# Predictions of a model fitted to DFT for materials that may not exist

[ML-DFT-PBEsol] TiTa2FeCoPC3 [P4mm]: predicted band gap = 0.0 eV